Surrogate-model predictions for known or invented materials

a-Ti₀.₉Ga₀.₁O₁.₉₅/4H-SiC gate stack by ML-r2SCAN with hybrid band edges (remark: a learned potential made the glass; this method failed a lab check) → conduction-band offset (insulator minus the semiconductor) -0.3 eV